Estimated by a model fitted to DFT

formula  symmetry  case  method  remark  result
cubic Y2O3  Ia-3  one Se atom in place of a host O atom with Cl occupying one O site as its nearest neighbour  surrogate HSE06  shallow levels aren't counted  (+3/+2) level measured from the valence band maximum 1.23 eV
β-Si3N4  -  Mg_Si-Fe_i pair  ML-estimated HSE06  shallow levels aren't counted  position of the 0/-1 level above the VBM 1.98 eV
monoclinic ZrO2  P21/c  C on Zr's site next to interstitial N  ML-predicted HSE06  shallow levels aren't counted  ε(+2/+1) − E_V 2.19 eV
Hf0.5Zr0.5O2 in hafnia's polar orthorhombic form, with Hf and Zr in alternate (001) planes  -  nearest-neighbor pair of a K_i interstitial and substitutional silicon on the oxygen sublattice  estimated HSE06  shallow levels aren't counted  thermodynamic +1/-1 level above the valence band 3.26 eV